V3Nb4Co6 (space group R-3m, #166); ML-r²SCAN; K0: 199 GPa
La2Hf3TiPb3O13 (space group Cm, #8); ML-r²SCAN; K0: 134 GPa
CsCuSnTe2S (space group Pm, #6); ML-r²SCAN; K0: 17.2 GPa
Rb3PbCl5 (space group Pnma, #62); ML-r2SCAN+rVV10; K0: 19.9 GPa
PbCa2ZrO6 (space group R3, #146); ML-r²SCAN; K0: 131 GPa
TlYS2 (space group R-3m, #166); ML-r2SCAN+rVV10; K0: 53 GPa
SrY2Ge2O7F2 (space group P-1); ML-r²SCAN; K0: 101 GPa
RbDyMgSe3 (space group Cmcm); ML-r²SCAN; K0: 25.4 GPa
Co8TaSe18 (space group R-3m, #166); ML-r2SCAN+rVV10; K0: 57 GPa
Sr2Ca3Y5Zn5Au5 (space group R3m); ML-r²SCAN; K0: 48.8 GPa
Be6Nb8V2Zn (space group P3m1, #156); ML-r²SCAN; K0: 153 GPa
BiLa2Ru4 (space group I4/mmm, #139); ML-PBEsol; K0: 117 GPa